compound; space group; theory; result
Ba3CuO2; P21/c, No. 14; ML-r²SCAN; predicted least direct gap 0.41 eV
Cs2InAlF6; Fm-3m, No. 225; ML-r2SCAN with spin–orbit coupling; valence spin splitting 0.00 meV
La2Cr3As4; P21/c, No. 14; ML-r²SCAN; states at Fermi level 0.391 per eV per atom
NaFe(SeO4)Cl; C2/c, No. 15; ML-r2SCAN+U shifted to the HSE06 gap; direct absorption at 589 nm 0.0 per μm
Mg5Rh6Ca; Cmmm, No. 65; ML-r²SCAN; reflectance (550 nm) 54.1 %
K2HfPoS2; Cmcm, No. 63; ML-HSE; predicted band gap with spin-orbit coupling 1.19 eV
MgCoGa5; P4/mmm; ML-r²SCAN; unscreened plasma energy of free electrons 5.54 eV
VNi6Se; P4/mmm, No. 123; ML-r²SCAN; rms Fermi velocity 2.23 ×10⁵ m/s
LuGaSe2; R-3m, No. 166; ML-HSE06+D3; predicted least direct gap 2.18 eV
film of Ir (111) on Ru (10-10), lattice match 3; -; ML-r2SCAN+rVV10; contact potential 0.75 eV
P6H18Cl4N2Pd; P-1; ML-r2SCAN+rVV10; distance to the next valence band 0.046 eV
K2Sn2S3; C2/c, No. 15; ML-r2SCAN+rVV10; predicted least direct gap slope with log volume 1.60 eV